Machine-learning estimates, not calculations

estimated r²SCAN+rVV10 run on orthorhombic RuB2(110)/orthorhombic Ru2Si(001) stack finished: separation work = 4.61 J m⁻²